* Rh₇Nd₄Sb₆ in Im-3m, No. 229: ML-r²SCAN absorption cross section per unit volume of a small sphere in water from 400 to 700 nm 16.2 μm²/μm³
* Al₂Au₆Zr in P-3m1, No. 164: ML-r²SCAN absorption cross section per unit volume of a small sphere in water from 400 to 700 nm 17.4 μm²/μm³
* Al₈Ag₄La in I4/mmm, No. 139: ML-r²SCAN absorption cross section per unit volume of a small sphere in water from 400 to 700 nm 9.8 μm²/μm³
* Ni₂LiSi in Fm-3m, No. 225: ML-r²SCAN absorption cross section per unit volume of a small sphere in water from 400 to 700 nm 26.7 μm²/μm³